A fitted model's guesses for materials that may not exist (not calculations):

We ran ML-HSE06 on In6Te6Se2S (I-4) and found that its heat of formation is -0.5 eV per atom.

We ran ML-r2SCAN on LaSrTlZn (C2/m) and found that its heat of formation is -0.4 eV per atom.

When Ge2Mn5O20Ti3 (P2/m) is calculated with ML-r2SCAN+U, the heat of formation is -2.3 eV per atom.

When CdLi2Se3SnTe (P-3) is calculated with ML-r2SCAN+rVV10, the heat of formation is -0.8 eV per atom.

When Ba3MoOSe4 (Cm) is calculated with ML-r2SCAN, the heat of formation is -2.0 eV per atom.

We ran ML-r2SCAN+rVV10 on Sc6CuO2 (P-62m) and found that its heat of formation is -1.4 eV per atom.

We ran ML-r2SCAN on P4PtRh3Y2 (P-4m2) and found that its heat of formation is -1.2 eV per atom.

When Al2CsI7 (Pnma) is calculated with ML-r2SCANh, the heat of formation is -1.1 eV per atom.

We ran ML-r2SCAN+rVV10 on Ba3Sb4Si2 (C2/m) and found that its heat of formation is -0.7 eV per atom.

We ran ML-r2SCAN on Al2C2Nb3Zr3 (I2_12_12_1) and found that its heat of formation is -0.6 eV per atom.

We ran ML-r2SCAN on GeIr3Sn5 (P4/nmm) and found that its heat of formation is -0.2 eV per atom.

When MgMnO2 (P3m1) is calculated with ML-r2SCAN+U, the heat of formation is -2.4 eV per atom.